Estimates, from a fitted model

Columns: ML-estimated bandgap [eV]; ML-estimated bulk modulus [GPa]; ML-estimated high-frequency dielectric constant
Mn0.01Ru0.99Se1.96 0.84 150 15.2
MnC2N4 (#12) 3.50 51 4.06
RbScSe2 (#194) 2.40 44 5.7
Sm6FeGe2S14 1.74 67 6.3
HfS0.14Se1.86 (#164) 1.19 37 8.7
CrO0.686N0.014H1.6 2.02 64 5.1
YbScO3 (#62) 4.17 180 4.06
C0.8Ge0.2I2 (#164) 2.17 12 5.3